Machine-learned estimates follow: all values approximate what the named method would give, and none is a calculation or measurement. Some random noise has been added.

Using surrogate DFT (r2SCAN), we find that the segregation energy for the Sn-on-Ge substitution at the buried interface of PtGe₂-covered Ge (001) (remark: an idealized interface) is -0.8 eV.
The surrogate hybrid DFT (HSE06) data give the binding energy for neutral pair from neutral constituents (energy cost of separating the pair) for the arsenic-molybdenum pair (As_Ti–Mo_Sr) in tetragonal SrTiO3 (I4/mcm) as 0.6 eV.
With surrogate DFT (r2SCAN), the interface segregation energy (lowest-energy interface site minus semiconductor bulk site) for substitutional Zn on the Ge site at the interface of ErSi on Ge (001) (remark: an idealized interface) is -1.2 eV.
At the surrogate DFT (r2SCAN) level, the dopant segregation energy (positive if the dopant prefers the semiconductor interior to every interface site) for W at an interstitial site at the plane of contact between Ag and SiGe (001) (remark: an idealized interface) is -0.4 eV.
For the dopant segregation energy (best interface site relative to the semiconductor interior, negative if the interface is preferred) of a substitutional N atom at the interface of Si (110) with an overlayer of Ga (α-gallium) (remark: an idealized interface), surrogate DFT (r2SCAN) yields -1.9 eV.
Density functional theory with surrogate DFT (r2SCAN) puts the relaxed adhesion energy (work per area to split the interface, minimized over which surface keeps the impurity) for C-terminated WC (0001) (tungsten carbide type) coated with Au (001), with O at a coverage of 0.82 ML at the boundary (remark: not checked against measurements) at about 0.3 J m⁻².
With surrogate DFT (r2SCAN), the relaxed interfacial work of separation for the Au (001)/Sc₂O₃ (110) (bixbyite type) interface with O at 13.2 atoms per nm² (remark: not checked against measurements) is 0.7 J m⁻².
This section concerns Sc at an interstitial site paired with a B vacancy in hexagonal BN, whose binding energy E_b (neutral defects, > 0 is attractive) in surrogate hybrid DFT (HSE06) is 9.8 eV.
Property: binding energy (positive if they attract) (between neutral defects); system: C on N's site next to interstitial Au in wurtzite AlN (P63mc); surrogate hybrid DFT (HSE06) value: about 2.23 eV.
The entry for YTaO₄ (010) (M′-fergusonite type) coated with Ta (110), with C at 6.5 atoms per nm² at the boundary (remark: not checked against measurements) records the surrogate DFT (r2SCAN) work of separation (relaxed separated slabs minus the joined interface, per unit area, with the impurity on its preferred side) as about 0.0 J m⁻².
Question: For B at an interstitial site located at the Si (001)/a-Zr₀.₇La₀.₃O₁.₈₅ boundary (remark: an idealized interface; a learned potential made the glass), what is the bulk-to-interface transfer energy (dopant energy at the best interface site minus that in the semiconductor) in surrogate DFT (r2SCAN)? Answer: about -2.1 eV.
Result for the Ni (111)/RuO₂ (110) (rutile type) stack with Cl at 7.7 atoms per nm² between the layers (remark: this method has passed no lab check, and failed one on pairs that react), surrogate r2SCAN+rVV10 level, interfacial work of separation (both surfaces relaxed, impurity retained by the one that binds it more strongly): about 0.3 J m⁻².
With surrogate hybrid DFT (HSE06), the binding energy (neutral pair relative to its separate neutral parts, positive if bound) for one Sb atom in place of a host Se atom paired with the C_W substitutional defect at nearest-neighbour distance in monolayer WSe₂ is 1.77 eV.
For the bulk-to-interface transfer energy (dopant energy at the best interface site minus that in the semiconductor) of the Co interstitial at the interface that Si (001) forms with a-Al₀.₆Nd₀.₄O₁.₅ (remark: an idealized interface; a learned potential made the glass), surrogate DFT (r2SCAN) yields -0.25 eV.
For one Li atom in an interstitial position located at the Ge (111)/TiC boundary (remark: an idealized interface), the interfacial segregation energy expected from surrogate DFT (r2SCAN) is about 0.2 eV.
Applied to Os (0001) on Pt-terminated PtCoO₂ (0001) (delafossite type) with B at 0.86 monolayer coverage trapped beneath the film (remark: not checked against measurements), surrogate DFT (r2SCAN) gives the work of separation as 4.75 J m⁻².
Entry for the RuAl (110)/In₂O₃ (110) (bixbyite structure) interface after the addition of 1.2e15 atoms/cm² of S (remark: this method failed a lab check: a work of adhesion's change between two substrates): surrogate r2SCAN+rVV10 work of separation (relaxed separated slabs minus the joined interface, per unit area, with the impurity on its preferred side) = about 0.69 J m⁻².
In the surrogate DFT (r2SCAN) description of Sc at an interstitial site at the interface of Zr₅Ge₃ (Mn5Si3 type) on Si (111) (remark: an idealized interface), the interfacial segregation energy is -2.2 eV.
